Properties predicted by machine learning for possibly hypothetical materials (not simulated directly):

We ran ML-r2SCAN on Al₂O₃ with a LuAu metal gate (remark: a learned potential made the glass) and found that its ideal work of separation with unrelaxed surfaces is 2.70 J m⁻². When Pr3Lu3Sn5Ge5 (space group P-62m) is calculated with ML-r2SCAN, the enthalpy of formation is -0.68 eV/atom. We ran ML-r2SCAN on Bi2ScAlO6 (space group P21/c) and found that its high-frequency dielectric constant is 6.05. We ran ML-r2SCAN+rVV10 with HSE06 band edges on monolayer MoSSe (Se side down) on Ru(10-11) (remark: this method failed a lab check) and found that its barrier height ΦBn is 0.98 eV. When Rb₅Ti₂Te₂HS₅ (space group P1̄, triclinic) is calculated with ML-r2SCAN+rVV10, the me* is 4.5 mₑ. When a-Te₂₆.₁Al₈.₇O₆₅.₂ is calculated with ML-r2SCAN+rVV10 (remark: a learned potential made the glass), the ΔEf is -1.53 eV/atom. When a-Ti₁₅.₃Hf₁₁.₁Al₈.₃O₆₅.₃ is calculated with ML-r2SCAN+rVV10 (remark: a learned potential made the glass), the ρ is 5.79 g/cm³. When Au(111) on Al-ended Nb2AlC(0001) (211 MAX structure) is calculated with ML-r2SCAN+rVV10 (remark: this method failed a lab check), the work of separation W_sep is 3.28 J m⁻². We ran ML-r2SCAN+rVV10 on Cu3Au(111) on TiSi(110) (FeB structure) (remark: this method failed a lab check) and found that its work of separation W_sep is 2.66 J m⁻². We ran ML-r2SCAN with HSE06's shift on a-Si₁₇Zr₉Y₈.₇O₆₅.₂ (remark: a learned potential made the glass; this method failed a lab check) and found that its estimated band gap energy by the Tauc method is 5.73 eV. We ran ML-r2SCAN+U on the (1 1 1̄) surface plane of MgMnSeSO₈ (space group P1̄, triclinic) and found that its E_vac − E_VBM is 7.35 eV. When the SrTiO₃/Pb₀.₅Sr₀.₅HfO₃ heterojunction grown on La₀.₅Bi₀.₅GaO₃(001) is calculated with an ML model of a dielectric-dependent hybrid+SOC (remark: this method failed a lab check), the valence band offset Ev(first layer) − Ev(second layer) is -0.73 eV.